Q: What does ML-DFT (r2SCAN) give for Au$_2$Rh$_5$SiB$_2$ (P4/mbm)?
A: The elastic modulus c$_{11}$ is 337 GPa.

Task: estimate the ML-DFT (r2SCAN) result for DyAl$_2$Ge$_2$ (I4/mmm).
Answer: elastic modulus c$_{11}$ 121 GPa

Q: What does ML-DFT (r2SCAN) give for Ca2Ag3Zn5 (P-4m2)?
A: The elastic modulus c$_{11}$ is 74 GPa.

Q: What does ML-r²SCAN+U give for NiVNO$_6$ (P-31c)?
A: The elastic modulus c$_{11}$ is 266 GPa.

Task: estimate the ML-DFT (r2SCAN) result for Sc$_5$AsS$_5$ (C2/m).
Answer: elastic modulus c$_{11}$ 177 GPa

Q: What does ML-DFT (r2SCAN) give for Sr$_2$Ni$_2$Sb$_2$N (C2/m)?
A: The elastic modulus c$_{11}$ is 100 GPa.

Q: What does ML-DFT (r2SCAN) give for MgSnAsSb (Cc)?
A: The elastic modulus c$_{11}$ is 76 GPa.

Task: estimate the ML-DFT (r2SCAN) result for Sr$_2$B$_5$Os$_3$PtAu$_2$ (C2).
Answer: elastic modulus c$_{11}$ 278 GPa

Task: estimate the ML-DFT (r2SCAN) result for La8InNi2Sn3 (Pmma).
Answer: elastic modulus c$_{11}$ 78 GPa

Task: estimate the ML-DFT (r2SCAN) result for BaNiSiN (P4/nmm).
Answer: elastic modulus c$_{11}$ 129 GPa

Task: estimate the ML-DFT (r2SCAN) result for MgCrIr4Ga2 (P4/mmm).
Answer: elastic modulus c$_{11}$ 417 GPa

Task: estimate the ML-DFT (r2SCAN) result for Ba2GaSi2Ge (P63mc).
Answer: elastic modulus c$_{11}$ 110 GPa